Approximate values from a learned model for materials that may not exist (not simulated directly).

- CuCrSnS4 (Imma), (110) slab: ML-r²SCAN ionization energy 5.54 eV
- Nb7Te13 (P-1), neutral Nb vacancy, Nb-rich: ML-r2SCAN+U defect formation energy 2.03 eV
- Ta4GeC2Sb (P-6m2): ML-r2SCAN, quasi-harmonic to first order mean linear thermal expansion at 300 K by r2SCAN 7.2 10⁻⁶/K
- bcc Nb, dilute S solute: ML-r²SCAN heat of solution from its element -0.95 eV
- RbCuSb2Se4·H2O (Pnma): ML-r²SCAN mean electron mass 0.35 m_e
- β-Ga1.25Al0.75O3/β-Al0.75In0.5Ga0.75O3 heterojunction on a (010) β-AlGaO3 substrate: an ML model of a dielectric-dependent hybrid + SOC (remark: this method failed a lab check) hole barrier from the first layer into the second -0.10 eV
- CsNdZnSe3 (Cmcm): ML-DD-RSH-CAM (remark: 4f levels left out) predicted band gap 3.62 eV
- amorphous Fe–W–Ta–B (45 at.% Fe, 25 at.% W, 19 at.% Ta and 11 at.% B): ML-r²SCAN (remark: a learned potential made the glass) density 13.35 g/cm³
- a-Al2O3 with a Zr3Au overlayer: ML-r²SCAN (remark: a learned potential made the glass; this method failed a lab check) effective work function 3.73 eV
- NiZr3Te6 (P-3m1): ML-r2SCAN+D4 bulk modulus 46.1 GPa
- Sr2Al3 (Cmmm), (111) slab: ML-r²SCAN work function 2.91 eV
- amorphous ZnSnSiGaOx (Zn:Sn:Si:Ga = 39:31:19:11): ML-r2SCAN+rVV10 (remark: a learned potential made the glass) Young's modulus 101 GPa
- Sr3SiAs4 (Pnma): ML-r2SCAN+rVV10 predicted band gap 1.14 eV
- cubic SiC2N4(111) contacted by bcc Na(110): ML-r2SCAN+rVV10 with HSE06 band edges (remark: this method failed a lab check) electron barrier 1.91 eV
- UCCl6 (R-3): ML-r2SCAN+U predicted band gap 1.54 eV
- DyAl2AsTe2 (I-4m2), zirconium-for-dysprosium substitution: ML-r2SCAN+rVV10 with HSE06 band edges (remark: further charges may be stable; 4f levels left out) transition level above valence band (+1/0) 0.63 eV
- ZrCrAl6 (P4/mmm): ML-r²SCAN plasma frequency 3.75 eV
- Mg(0001) in contact with MgWO4(010): ML-r2SCAN+rVV10 (remark: this method failed a lab check) work of separation 0.67 J/m²
- Mg6InBi5 (P-1), (010) slab: ML-r2SCAN+rVV10 surface energy 0.46 J/m2
- Ni3InSnS2 (P213): ML-r²SCAN phonon-limited resistivity at 300 K 59 μΩ cm
- stack with a mixed oxide of gallium (75%) and gadolinium (25%) between amorphous SiO2 and amorphous HfO2: ML-r²SCAN (remark: a learned potential made the glass; this method failed a lab check; the HfO2 is largely crystalline) threshold shift -0.056 V
- MoRe6C4 (R-3m): ML-r²SCAN phonon-limited resistivity at 300 K 21.1 μΩ cm
- amorphous Ge–As–Sb–Se (30 at.% Ge, 13 at.% As, 33 at.% Sb and 24 at.% Se): ML-r2SCAN+rVV10 (remark: a learned potential made the glass) density 5.37 g/cm³
- Ba2PbGeO5 (P21), neutral oxygen vacancy, at the O-rich extreme: ML-r²SCAN defect formation energy 3.70 eV
- NH4Ga(HCO2)Cl2 (C2/c): ML-HSE predicted band gap 6.06 eV
- Ag2GeO3 (P212121), gallium-for-germanium substitution: ML-HSE (remark: further charges may be stable) transition level above valence band (+1/0) 0.10 eV
- Ba2PtCuAl4 (Amm2): ML-r²SCAN energy of formation -0.57 eV/atom
- scheelite CaWO4(112)/PbFCl-type LaSF(001): ML-r2SCAN+rVV10 (remark: this method failed a lab check) work of separation 0.88 J/m²
- Ag2ZrTe3 (P41212), at a temperature of 300 K: ML-r2SCAN+rVV10 isotopically pure lattice thermal conductivity 0.74 W/(m K)
- Ru(0001) in contact with TeO2(101): ML-r2SCAN+rVV10 with HSE06 band edges electron barrier 1.83 eV
- LaMgIr2 (P63/mmc), (21-30) slab: ML-r²SCAN surface energy 1.39 J/m2
- PrOs4Cu12 (Im-3): ML-r²SCAN plasma frequency 3.18 eV